Values estimated by a neural network for known or invented materials:

Pd$_2$Mo$_7$Ga$_2$In$_2$Nb$_3$ in C2/m, monoclinic | ML-r2SCAN | Drude plasma energy ħΩ_p 2.79 eV
Ru$_2$PrSiC in P3, trigonal | ML-r2SCAN | Drude plasma energy ħΩ_p 2.96 eV
ZrIn$_3$Y$_3$Si$_2$ in P$\bar{6}$2m, hexagonal | ML-r2SCAN | Drude plasma energy ħΩ_p 2.32 eV
AuCuSe in C222, orthorhombic | ML-r2SCAN+rVV10 | Drude plasma energy ħΩ_p 1.12 eV
Al$_2$ZnAgLa in I$\bar{4}$m2, tetragonal | ML-r2SCAN | Drude plasma energy ħΩ_p 5.25 eV
AlGa$_3$Ni$_4$Sc$_2$ in P$\bar{4}$m2, tetragonal | ML-r2SCAN | Drude plasma energy ħΩ_p 4.61 eV
GaPt$_3$Si$_5$ in Pmn2$_1$, orthorhombic | ML-r2SCAN | Drude plasma energy ħΩ_p 4.36 eV
ScAu2Zn in P63/mmc | ML-r2SCAN | Drude plasma energy ħΩ_p 5.00 eV
GdBaB$_4$C$_4$ in Pnma, orthorhombic | ML-r2SCAN | Drude plasma energy ħΩ_p 2.95 eV
Al$_7$Sc$_3$B$_2$ in R$\bar{3}$m, rhombohedral | ML-r2SCAN | Drude plasma energy ħΩ_p 3.73 eV
Fe$_5$MgZr$_6$ in Cmmm, orthorhombic | ML-r2SCAN | Drude plasma energy ħΩ_p 2.89 eV
AlMg$_5$Ca$_6$ in Immm, orthorhombic | ML-r2SCAN | Drude plasma energy ħΩ_p 4.46 eV